Surrogate-model predictions

surrogate r2SCAN+rVV10 predicts that GeO2(01-11) (P3121) deposited on BeSiN2(010) (Pna21) has a W_sep of 1.56 J/m^2. surrogate r2SCAN+rVV10 predicts that FeCo(110) (Pm-3m) deposited on Ru(0001) (P63/mmc) has a W_sep of 5.29 J/m^2. surrogate r2SCAN+rVV10 predicts that Ni3P(100) (I-4) deposited on Y5Ge3(10-10) (P63/mcm) has a W_sep of 3.38 J/m^2. surrogate r2SCAN+rVV10 predicts that CoSn2(100) (I4/mcm) deposited on Sn(110) (I41/amd) has a W_sep of 1.28 J/m^2. surrogate r2SCAN+rVV10 predicts that Cs(100) (Im-3m) deposited on ScAuSn(100) (F-43m) (remark: this method failed a lab check: work of separation) has a W_sep of 0.99 J/m^2. surrogate r2SCAN+rVV10 gives CoGa(110) (Pm-3m) deposited on CaIn2P2(10-10) (P63/mmc) (remark: this method failed a lab check: work of separation) a W_sep of 1 J/m^2. surrogate r2SCAN+rVV10 gives ScSe(100) (Fm-3m) deposited on AgBr(100) (Fm-3m) (remark: this method failed a lab check: work of separation) a W_sep of 0.53 J/m^2. surrogate r2SCAN+rVV10 gives Ta2Ni(110) (I4/mcm) deposited on RuP2(101) (Pnnm) (remark: this method failed a lab check: work of separation) a W_sep of 4.62 J/m^2. surrogate r2SCAN+rVV10 gives CoSn2(110) (I4/mcm) deposited on TbMg(111) (Pm-3m) a W_sep of 3.04 J/m^2. surrogate r2SCAN+rVV10 predicts that P63/mmc C(0001) on P-62m CaAgAs(0001) (remark: this method failed a lab check: work of separation) has a W_sep of 0.32 J/m^2. surrogate r2SCAN+rVV10 gives HfO2(110) (Pca21) deposited on CaO(100) (Fm-3m) a W_sep of 1.16 J/m^2. surrogate r2SCAN+rVV10 predicts that Mo3Te4(11-20) (R-3) deposited on Cu2HgSiTe4(103) (I-42m) (remark: this method failed a lab check: work of separation) has a W_sep of 0.63 J/m^2.